Rough figures, taken from calculations and perturbed at random

- 4H-SiC (P63mc), C on Si's site next to interstitial H: approximate HSE06 association energy (C(Si)^{×} + H(i)′ ⇌ (C(Si)–H(i))′, positive if bound) 0.49 eV
- beta-Ga2O3 (C2/m), Mg on Ga's site next to a vacancy of O: approximate HSE06 association energy (Mg(Ga)′ + V(O)^{×} ⇌ (Mg(Ga)–V(O))′, positive if bound) 0.82 eV